K4In3GaP4 (Pm) (at 300 K) was studied in ML-DFT (r2SCAN), where its isotopically pure lattice thermal conductivity equals 1.81 W m-1 K-1.
a fcc Pt (111)/rhombohedral LaCuO$_2$ (01$\bar{1}$2) Schottky contact was studied in ML-r2SCAN+rVV10 with HSE06 band edges (remark: this method failed a lab check), where its Schottky barrier to the conduction band equals 2.27 eV.
a Ta$_{0.7}$B$_{0.3}$O$_{2.2}$/ML WS$_2$ gate stack was studied in ML-r2SCAN with hybrid band edges (remark: a learned potential made the glass; this method failed a lab check), where its conduction band discontinuity (barrier for electrons) equals 0.73 eV.
Tl$_2$Cr$_3$O$_{12}$ (Pbcn) was studied in ML-DFT (r2SCAN), where its conduction-band effective mass equals 3.2 m_e.
amorphous Si44B41Ti15 oxide was studied in ML-DFT (r2SCAN) (remark: a learned potential made the glass), where its ε(0) equals 4.70.
the CoAl$_2$Se$_4$(1 0 1) surface (I$\bar{4}$2m) was studied in ML-r2SCAN+rVV10, where its γ$_{surf}$ equals 0.70 J m-2.
the Rb$_2$P$_3$(3 1 1) surface (Fmmm) (from the bulk band edges) was studied in ML-hybrid DFT (HSE06), where its ionization potential equals 3.06 eV.
Within ML-r2SCAN with HSE06 band edges, TaAl3 on SiGe(110) (remark: this method failed a lab check) is found to have a Schottky barrier to the conduction band of 0.61 eV.
Within an ML model of the study of adsorption in HSE06 (starting from r2SCAN's structures), the Hf$_4$CCu(1 0 0) surface (I4$_1$md) is found to have a DFT-HSE06 adsorption energy of atomic oxygen of -3.53 eV.
a two-layer TaCoTe$_2$ slab was studied in ML-r2SCAN+rVV10 (remark: this method failed a lab check), where its work of separation W$_{sep}$ equals 0.372 J m-2.
Mg$_2$SbN$_3$ (Cmc2$_1$) was studied in ML-r2SCAN+rVV10, where its K$_0$ equals 129 GPa.
Within ML-DFT (r2SCAN), Ti$_6$MoRu$_7$ (R$\bar{3}$) is found to have a shear modulus of 114 GPa.